| Crystal | Method | Remark | n-type barrier height [eV] |
|---|---|---|---|
| monolayer SnS on TaS2 | ML-r²SCAN+rVV10 with HSE06 band edges | this method failed a lab check | 1.91 |
| ML arsenene on a Cu (111) electrode | ML-r²SCAN+rVV10 with HSE06 band edges | this method failed a lab check | 0.65 |
| ML PdS2 on a TaC (100) electrode | ML-r²SCAN+rVV10 with HSE06 band edges | this method failed a lab check | 0.62 |
| monolayer PdS2 on Cu(111) | ML-r²SCAN+rVV10 with HSE06 band edges | this method failed a lab check | 0.58 |
| ML BiOBr on a ZrTe2 electrode | ML-r²SCAN+rVV10 with HSE06 band edges | this method failed a lab check | 0.13 |
| ML BiOBr on a CoSi2 (110) electrode | ML-r²SCAN+rVV10 with HSE06 band edges | this method failed a lab check | -0.16 |
| monolayer Bi2Se3 on Pd(100) | ML-r²SCAN+rVV10 with HSE06 band edges | this method failed a lab check | -0.47 |
| ML Bi2Se3 on a Ta2Se electrode | ML-r²SCAN+rVV10 with HSE06 band edges | this method failed a lab check | -0.78 |
| ML GeSe on a Rh (111) electrode | ML-r²SCAN+rVV10 with HSE06 band edges | this method failed a lab check | 0.79 |
| monolayer phosphorene on TaS2 | ML-r²SCAN+rVV10 with HSE06 band edges | this method failed a lab check | 1.36 |
| ML SnS on a Zn (10-10) electrode | ML-r²SCAN+rVV10 with HSE06 band edges | this method failed a lab check | 0.94 |
| monolayer SnO on ZrTe2 | ML-r²SCAN+rVV10 with HSE06 band edges | this method failed a lab check | 2.71 |
| monolayer BiOCl on Zr(0001) | ML-r²SCAN+rVV10 with HSE06 band edges | this method failed a lab check | 0.60 |
| ML GaTe on a Cr (100) electrode | ML-r²SCAN+rVV10 with HSE06 band edges | this method failed a lab check | 1.05 |
| monolayer α-In2Se3 (octahedral In down) on Cu(100) | ML-r²SCAN+rVV10 with HSE06 band edges | this method failed a lab check | -0.44 |
| ML BiOBr on a Pd (100) electrode | ML-r²SCAN+rVV10 with HSE06 band edges | this method failed a lab check | -0.23 |